orthorhombic Sc<sub>2</sub>MgHf<sub>3</sub> in No. 63
functional: ML-DFT (r2SCAN)
plasma energy: 2.44 eV

Y4AuSn in C2/c
functional: ML-DFT (r2SCAN)
plasma energy: 1.91 eV

monoclinic Au<sub>3</sub>InGa<sub>2</sub> in No. 11
functional: ML-DFT (r2SCAN)
plasma energy: 6.00 eV

Sc4MgZn3 in P4/mmm
functional: ML-DFT (r2SCAN)
plasma energy: 3.50 eV

DyRhGa5 in P4/mmm
functional: ML-DFT (r2SCAN)
plasma energy: 5.27 eV

Sr7Fe5Zr2O20 in R-3m
functional: ML-r2SCAN+U
plasma energy: 1.34 eV

orthorhombic Ba<sub>3</sub>Cu<sub>2</sub>Cd<sub>9</sub> in No. 71
functional: ML-DFT (r2SCAN)
plasma energy: 3.41 eV

Zr5Al3C2 in I4/mmm
functional: ML-DFT (r2SCAN)
plasma energy: 2.96 eV

monoclinic Y<sub>2</sub>Ni<sub>2</sub>Si in No. 15
functional: ML-DFT (r2SCAN)
plasma energy: 2.54 eV

Zr2V2SnSi in P4mm
functional: ML-DFT (r2SCAN)
plasma energy: 2.92 eV

Sr2AlNiSn4 in Amm2
functional: ML-DFT (r2SCAN)
plasma energy: 3.82 eV

orthorhombic Al<sub>13</sub>Ga<sub>4</sub>Fe<sub>14</sub> in No. 74
functional: ML-DFT (r2SCAN)
plasma energy: 1.81 eV

monoclinic IrAgS<sub>4</sub> in No. 12
functional: ML-r2SCAN+rVV10
plasma energy: 1.07 eV

tetragonal InMg<sub>2</sub>Pd<sub>5</sub> in No. 139
functional: ML-DFT (r2SCAN)
plasma energy: 5.26 eV

rhombohedral Al<sub>3</sub>Si<sub>4</sub>Ni<sub>8</sub>Ge<sub>4</sub>Ir<sub>3</sub> in No. 166
functional: ML-DFT (r2SCAN)
plasma energy: 4.30 eV

monoclinic V<sub>2</sub>Ni<sub>3</sub>Rh<sub>4</sub> in No. 12
functional: ML-DFT (r2SCAN)
plasma energy: 3.39 eV

tetragonal Co<sub>2</sub>Ta<sub>2</sub>Sn<sub>2</sub>C in No. 139
functional: ML-DFT (r2SCAN)
plasma energy: 3.09 eV

YNiCu2Zn in Imm2
functional: ML-DFT (r2SCAN)
plasma energy: 5.51 eV

monoclinic Ga<sub>5</sub>Si<sub>5</sub>Pd<sub>3</sub>Ru<sub>2</sub> in No. 8
functional: ML-DFT (r2SCAN)
plasma energy: 3.43 eV

tetragonal Y<sub>4</sub>MnN<sub>5</sub> in No. 129
functional: ML-DFT (r2SCAN)
plasma energy: 2.06 eV

orthorhombic Pb<sub>7</sub>SiO<sub>16</sub> in No. 71
functional: ML-DFT (r2SCAN)
plasma energy: 0.78 eV

cubic Ni<sub>7</sub>In<sub>6</sub>Ge<sub>2</sub> in No. 227
functional: ML-DFT (r2SCAN)
plasma energy: 4.14 eV

orthorhombic Ti<sub>2</sub>PdGe<sub>3</sub> in No. 38
functional: ML-DFT (r2SCAN)
plasma energy: 2.88 eV

tetragonal Y<sub>2</sub>Pt<sub>9</sub>Sn in No. 123
functional: ML-DFT (r2SCAN)
plasma energy: 3.33 eV

tetragonal ScPd<sub>4</sub>Cd<sub>3</sub> in No. 139
functional: ML-DFT (r2SCAN)
plasma energy: 4.79 eV

cubic Y<sub>6</sub>Sc<sub>3</sub>Ga<sub>6</sub>Cu in No. 225
functional: ML-DFT (r2SCAN)
plasma energy: 1.66 eV

rhombohedral As<sub>8</sub>S<sub>3</sub> in No. 166
functional: ML-r2SCAN+rVV10
plasma energy: 1.49 eV

hexagonal W<sub>4</sub>Co<sub>15</sub> in No. 176
functional: ML-DFT (r2SCAN)
plasma energy: 2.33 eV

orthorhombic Pd<sub>5</sub>PtIn<sub>6</sub> in No. 64
functional: ML-DFT (r2SCAN)
plasma energy: 6.83 eV

orthorhombic Ca<sub>3</sub>GaRh<sub>3</sub> in No. 44
functional: ML-DFT (r2SCAN)
plasma energy: 3.50 eV

monoclinic Y<sub>3</sub>InO in No. 15
functional: ML-DFT (r2SCAN)
plasma energy: 1.95 eV

Y6Pt7Ga16 in Fm-3m
functional: ML-DFT (r2SCAN)
plasma energy: 2.77 eV